Values estimated by a neural network for possibly hypothetical materials (not calculations).

Within ML-HSE06, the lithium nickel oxide Li2NiO2 (space group R-3m, #166) is found to have a predicted bandgap energy of 4.88 eV.

Within ML-DD-r2SCANH with spin-orbit coupling, the strontium gallium telluride Sr2Ga2Te5 (space group Cc, #9) is found to have a predicted bandgap energy of 1.96 eV.

the rubidium calcium selenide Rb2Ca3Se4 (space group Ibam, #72) was studied in ML-HSE06, where its predicted bandgap energy equals 3.49 eV.

Within ML-HSE06, AgCo(SO4)2 (space group C2/m) is found to have a predicted bandgap energy of 1.09 eV.

K7Re3Te2H24F14 (space group P4/nmm, #129) was studied in ML-HSE06, where its predicted bandgap energy equals 3.04 eV.

the bismuth gold scandium oxide BiAuSc2O6 (space group Cm, #8) was studied in ML-GW (G0W0 from r2SCAN), where its predicted bandgap energy equals 2.91 eV.

Y4Mg3Bi (space group R-3m) was studied in ML-HSE06, where its predicted bandgap energy equals 0.00 eV.

Within ML-HSE06, CaMgMnF6 (space group P21/c) is found to have a predicted bandgap energy of 5.70 eV.

Within ML-HSE06, ZnSb2F12 (space group C2, #5) is found to have a predicted bandgap energy of 6.36 eV.

Na2Mg2Al2WO9 (space group P-1, #2) was studied in ML-HSE06, where its predicted bandgap energy equals 4.90 eV.

Within an ML model of an optimally tuned hybrid with spin-orbit coupling, Sb(BO3)(SO3) (space group P31c, #159) is found to have a predicted bandgap energy of 6.75 eV.

the lithium oxide Li4O (space group P2_1/m, #11) was studied in ML-HSE06, where its predicted bandgap energy equals 0.00 eV.